Neural-network predictions for possibly hypothetical materials:

| compound | space group | system | method | remark | result |
|---|---|---|---|---|---|
| CoKCsBr4 | #11 | - | ML-hybrid DFT (HSE06) | - | estimated band gap 4.22 eV |
| In0.8125Ga0.1875As/AlSb heterostructure grown on InP(001) | - | - | ML-HSE06+SOC | this method failed a lab check | electron barrier from the first layer into the second layer 1.00 eV |
| V5Mo4Al | F222 | - | ML-DFT (r2SCAN) | - | estimated band gap 0.00 eV |
| PdMo2 | #140 | Pd and Mo on each other's sites, charge: 0 | ML-DFT (r2SCAN) | - | site-exchange energy for two neighboring atoms 0.88 eV |